Surrogate-model predictions

With estimated r²SCAN+rVV10, we obtain for cubic Cu₃Au(110)/cubic Ag₂O(110) (remark: this method failed a lab check: work of separation) a work of separation of 2.46 J m⁻². Calculations on fcc Al(111)/cubic KNiF₃(100) with estimated r²SCAN+rVV10 (remark: this method failed a lab check: work of separation) yield a work of separation of 0.61 J m⁻².